Neural-network predictions for real and hypothetical materials (not simulated directly)

the Ru2 Sn1 Ti1 (11-24) surface in P6_3/mmc, No. 194 was studied in ML-r2SCAN, where its surface energy per unit area equals 1.60 J m-2.
Within ML-r2SCAN, the Sc6 Se5 Si1 (010) surface in C2/m, No. 12 is found to have a surface energy per unit area of 0.77 J m-2.
Within ML-r2SCAN, the Cu2 Ge1 S1 Se2 (001) surface in Cc, No. 9 is found to have a surface energy per unit area of 0.34 J m-2.
Within ML-r2SCAN, the Cs4 Cu2 O1 (001) surface in P2_1/m, No. 11 is found to have a surface energy per unit area of 0.08 J m-2.
Within ML-r2SCAN, the Co3 Li1 O6 (001) surface in C2/m, No. 12 is found to have a surface energy per unit area of 0.42 J m-2.
the F2 N2 Ti3 (0001) surface in R-3m, No. 166 was studied in ML-r²SCAN+rVV10, where its surface energy per unit area equals 0.17 J m-2.
Within ML-r2SCAN, the Ba1 Ca15 Ge6 H10 Li2 (101) surface in Pnma, No. 62 is found to have a surface energy per unit area of 0.76 J m-2.
the Cu1 Rh1 Ta2 (331) surface in Fm-3m, No. 225 was studied in ML-r2SCAN, where its surface energy per unit area equals 2.12 J m-2.
Within ML-r2SCAN, a (10-1) slab of Li2TiO3 (lithium metatitanate) in C2/c, No. 15 is found to have a surface energy per unit area of 0.87 J m-2.
the Ca1 Cd1 F4 (113) surface in P4/mmm, No. 123 was studied in ML-r2SCAN, where its surface energy per unit area equals 0.57 J m-2.
Within ML-r²SCAN+rVV10, the S4 Si1 Sr1 Zn1 (01-11) surface in P3_1, No. 144 is found to have a surface energy per unit area of 0.59 J m-2.
Within ML-r²SCAN+rVV10, the Br1 Dy1 I3 In1 (001) surface in Pc, No. 7 is found to have a surface energy per unit area of 0.15 J m-2.